# Values estimated by a neural network for known or invented materials

face-centered cubic Au, dilute-limit Cu incorporation by ML-DFT (r2SCAN) -> heat of solution with respect to the pure elemental solute 0.02 eV
Hf in P63/mmc, dilute Zn solute by ML-DFT (r2SCAN) -> heat of solution with respect to the pure elemental solute 0.03 eV